crystal	symmetry	theory	predicted band gap Eg [eV]
In2(SN2)3	P63/mcm	ML-HSE06	2.0
SnO(SeO4)	Pnma	ML-HSE06	3.7
TiNb6PbS9	Pnma	ML-HSE06	0.0
GaSeI	Pca21	ML-HSE06	2.8
potassium aluminate	Pnma	ML-DD-r2SCANH with spin-orbit coupling	7.9
zinc cobaltite	Pnma	ML-HSE06	3.5
Li3Mg2ZnN3	P1	ML-DD-RSH-CAM with spin-orbit coupling	3.3
CsTeOCl5	P1	ML-HSE06	3.2
CaYCuS3	Cmcm	ML-G0W0 with spin-orbit coupling	2.4
Na4Mg2Sn6Al9N9Se10S6	P-6m2	ML-HSE06	1.4
KNaWF6	P-1	ML-HSE06	2.4
Rb2La2PaSe6	C2/m	ML-HSE06	2.3